Estimates, from a fitted model

Columns: ML-estimated band gap energy [eV]; ML-estimated static dielectric constant
Bi2TeSe1.88S0.12 = 0.27, 110
FeSF = 1.8, 11
GeTe3As = 0.64, 59
Al0.4Ga0.6As = 1.9, 12
VCuNaO4 = 2.0, 10
CaCuSO = 1.6, 14
Tl3NbSe4 = 1.7, 20
La1.33Bi0.67S3 = 1.4, 39
Na0.1Ti0.9O2 = 3.2, 33
Cd0.86Hg0.14Se = 1.2, 11
Rb2Ga5P3Pt3Se7 = 1.5, 12
Cs3.92Rb0.08BiSb3Se7 = 1.0, 20
Ag0.25Rb0.75CuGa2Se4 = 1.7, 10
Li2GeWO6 = 4.0, 18
Hf0.92Ba0.08Se2 = 1.1, 29
Rb2Si2Se5 (Cmcm) = 2.8, 7.2